Estimates, from a fitted model

Columns: ML-estimated coefficient of thermal conductivity [W/mK]; ML-estimated melting point [K]; ML-estimated Young's modulus [gigapascals]; ML-estimated coefficient of thermal expansion [10⁻⁶/K]; ML-estimated Debye temperature [kelvin]
BaBO(VO4): 2.78 1445 92 10 400
BaTiAg2O4: 1.00 1345 65 12 250
LuZn3: 32.1 1217 119 17 290
MnBiSeO: 1.79 1186 65 15 180
P4/mmm ZnCd5Se: 21.3 730 55 22 190
Bi4Pb3O12: 1.48 1242 113 10 270
Ba1.66Gd2.34Sb3: 1.54 1879 64 14 190
BAgSe2: 1.03 929 54 9 210